Machine-learning estimates for real and hypothetical materials (not simulated directly)

With ML-r²SCAN, we obtain for the lithium yttrium silicide LiY<sub>16</sub>Si<sub>31</sub> (#42) a ρλ along the worst axis of 44 ×10⁻¹⁶ Ω m². Calculations on Ca3Zn3Cr (Imm2) with ML-r²SCAN yield a ρλ along the worst axis of 48 ×10⁻¹⁶ Ω m². With ML-r²SCAN, we obtain for AcNi<sub>3</sub>RuW intermetallic (#160) a ρλ along the worst axis of 28 ×10⁻¹⁶ Ω m². Calculations on Ca<sub>2</sub>PdZn intermetallic (#160) with ML-r²SCAN+rVV10 yield a ρλ along the worst axis of 16 ×10⁻¹⁶ Ω m². Calculations on the palladium cobalt gold boride PdCoAuB (#160) with ML-r²SCAN yield a ρλ along the worst axis of 24 ×10⁻¹⁶ Ω m². Calculations on La2MgCo2 (Cmmm) with ML-r²SCAN yield a ρλ along the worst axis of 55 ×10⁻¹⁶ Ω m². Calculations on Bi₂IrY₅ (Pnma, #62) with ML-r²SCAN yield a ρλ along the worst axis of 72 ×10⁻¹⁶ Ω m². Calculations on Ca12Au3Ru (P3m1) with ML-r²SCAN yield a ρλ along the worst axis of 46 ×10⁻¹⁶ Ω m². Calculations on Li<sub>6</sub>La<sub>4</sub>Ga<sub>14</sub>CuGe<sub>8</sub> (#25) with ML-r²SCAN yield a ρλ along the worst axis of 108 ×10⁻¹⁶ Ω m². Calculations on Sr<sub>3</sub>Zn<sub>2</sub>In<sub>4</sub> intermetallic (#12) with ML-r²SCAN yield a ρλ along the worst axis of 42 ×10⁻¹⁶ Ω m². Calculations on In<sub>3</sub>Ga<sub>4</sub>Bi<sub>2</sub> intermetallic (#2) with ML-r²SCAN yield a ρλ along the worst axis of 18 ×10⁻¹⁶ Ω m². With ML-r²SCAN+U, we obtain for copper peroxide (CuO<sub>2</sub>) (#58) a ρλ along the worst axis of 20 ×10⁻¹⁶ Ω m².